Estimated by a model fitted to DFT

ML-estimated HSE06 gives Sn on C's site next to interstitial Be in 4H-SiC [P63mc] a binding energy, neutral complex from neutral partners of 0.54 eV.